# Neural-network predictions for possibly hypothetical materials (not simulated directly)

We ran ML-HSE06 on a (110) slab of zirconium titanium nickel oxide (Zr3TiNi4O12) (Pca21, #29) (from the bulk band edges) and found that its ionization energy is 6.56 eV. When a (211) slab of actinium chromium iridium oxide (Ac8Cr7IrO24) (Pm-3m, #221) is calculated with ML-r²SCAN+U, the surface energy is 1.66 J/m2. When a neutral S-site vacancy (V_{S}) in SbInS (C2/m, #12) (S-rich regime) is calculated with ML-r²SCAN+rVV10, the defect formation energy is 2.52 eV. When amorphous Ga6Ge14Te60S20 is calculated with ML-r²SCAN+D3 (remark: a learned potential made the glass), the formation energy is -0.07 eV/atom.